{"compound": "Pr2MgIrO6", "space_group": "P-1, No. 2", "method": "ML-r2SCAN", "remark": "4f levels left out", "predicted band gap [eV]": 0.2}